formula & symmetry & functional & r2SCAN-calculated average linear thermal expansivity at T = 300 K [ppm/°C] \\
\hline
Ti$_3$IrN & F222, orthorhombic & ML-r2SCAN, quasi-harmonic to first order & 6.6 \\